Wherever a method is named below, the value is a machine-learned estimate of what it would give, not a calculation or measurement. Some random noise has been added.

The ML-HSE06 hybrid DFT result for the association energy (energy released on pairing) for neutral defects of the Li–Cu complex (Li$_{i}$–Cu$_{Sn}$) in rutile SnO$_2$ is about 2.84 eV.
The binding energy (positive if they attract) (between neutral defects) obtained with ML-HSE06 hybrid DFT for a Fe–Li defect pair (Fe_Si–Li_i) in zinc-blende SiC is 2.5 eV.
For the complex binding energy (neutral defects, energy released on pairing) of an Au–H defect pair (Au<sub>i</sub>–H<sub>i</sub>) in α-tin monoxide (P4/nmm), ML-HSE06 hybrid DFT yields 0.5 eV.
The entry for single-layer MoS₂ containing an extra aluminum atom on the monolayer and substitutional tellurium on the S site as nearest neighbours records the ML-HSE06 hybrid DFT pair binding energy (neutral charge states, negative if unbound) as about 0.05 eV.
For ruthenium substituting for aluminum next to titanium substituting for aluminum in wurtzite AlN, the binding energy (positive if they attract) (between neutral defects) expected from ML-HSE06 hybrid DFT is 0.93 eV.
For reference, the ML-HSE06 hybrid DFT E_b (neutral defects, energy released on pairing) for the complex formed by a N-for-O substitution and a Se-for-O substitution in cubic scandium sesquioxide is -0.16 eV.
For a pair of adjacent defects in single-layer WS₂ comprising an adsorbed zirconium atom and an added fluorine atom on top of the layer, the binding energy (cost of moving the two defects far apart, all species neutral) expected from ML-HSE06 hybrid DFT is 5.4 eV.
ML-HSE06 hybrid DFT | a defect pair of S on the N site and C on the N site in wurtzite aluminium nitride (P6₃mc) | complex binding energy (neutral pair from neutral constituents, > 0 is attractive) | about 4.56 eV
Question: For the complex formed by a Zn interstitial and a H interstitial in beta-silicon nitride, what is the E_bind (positive means attraction) for neutral pair from neutral constituents in ML-HSE06 hybrid DFT? Answer: 1.74 eV.
If ML-HSE06 hybrid DFT is used for H incorporated on the S sublattice neighboring Cl at an interstitial site in 2H-tungsten disulfide, the resulting pair binding energy (neutral pair from neutral constituents, > 0 is attractive) is 3.4 eV.
